{"formula": "Nd2Mg2ScAlSi4", "sg": "P4/mbm", "xc": "ML-DFT (r2SCAN)", "B_0 [GPa]": 81}
{"formula": "crystalline LaMoN2 on amorphous ZrO2", "xc": "ML-DFT (r2SCAN)", "remark": "a learned potential made the glass; this method failed a lab check", "effective work function of the metal on the dielectric [eV]": 3.6}